At the ML-r2SCAN level, As2 Ni7 Zn1 (space group I4/mmm, no. 139) shows a ν of 0.339.

According to ML-r2SCAN, LaRh2Ag2 (space group P4/nmm) has a ν of 0.378.

At the ML-r2SCAN+U level, NbCr2O7 (space group Pa-3) shows a ν of 0.293.

At the ML-r2SCAN level, Ag2 B1 O4 Zn1 (space group I-4, no. 82) shows a ν of 0.391.

At the ML-r2SCAN+U level, Ba2 Ca1 Cr2 O14 Si4 (space group C2/c, no. 15) shows a ν of 0.275.

At the ML-r2SCAN level, melilite-type Y2Be2GeO7 shows a ν of 0.271.

According to ML-r2SCAN, Al8 Co1 La2 (space group P4/mmm, no. 123) has a ν of 0.183.

According to ML-r2SCAN+rVV10, Ag2LiInSe4 (space group I-4) has a ν of 0.440.

According to ML-r2SCAN+rVV10, Y3GaTe2 (space group Immm) has a ν of 0.248.

At the ML-r2SCAN level, Sr2MgMn3Sb4 (space group P-4m2) shows a ν of 0.274.

At the ML-r2SCAN level, chrome carbide (space group Cmcm, no. 63) shows a ν of 0.226.

According to ML-r2SCAN, Au4 Ge4 La2 Ni1 Pd7 Sr2 (space group Cmmm, no. 65) has a ν of 0.354.

At the ML-r2SCAN+U level, Ge2 Mn1 O6 Zn1 (space group R-3, no. 148) shows a ν of 0.331.

At the ML-r2SCAN level, Ni5 Sc1 Se1 (space group P4/mmm, no. 123) shows a ν of 0.342.

At the ML-r2SCAN level, Al2 Co2 Fe1 Ir2 Ni1 (space group P-4m2, no. 115) shows a ν of 0.320.

According to ML-r2SCAN+U, FeV(As2O7)2 (space group P1) has a ν of 0.221.

At the ML-r2SCAN level, La3 Ni1 Sr1 (space group Pm-3m, no. 221) shows a ν of 0.306.

At the ML-r2SCAN level, Co1 Pt1 Rh9 Sb6 (space group P2/c, no. 13) shows a ν of 0.335.

According to ML-r2SCAN, Cu1 K2 O13 S2 Se2 Sr1 (space group P-1, no. 2) has a ν of 0.269.

At the ML-r2SCAN+rVV10 level, Ga4 Sb2 Sn1 Te1 (space group I-42m, no. 121) shows a ν of 0.247.

According to ML-r2SCAN, Mg5 Rh6 Sc1 (space group Cmmm, no. 65) has a ν of 0.284.

According to ML-r2SCAN, Co1 Cu2 S4 U1 (space group I-42m, no. 121) has a ν of 0.346.

According to ML-r2SCAN, Au2 Sr1 Y1 (space group Amm2, no. 38) has a ν of 0.345.

At the ML-r2SCAN level, Co5 Pd1 S8 (space group F-43m, no. 216) shows a ν of 0.341.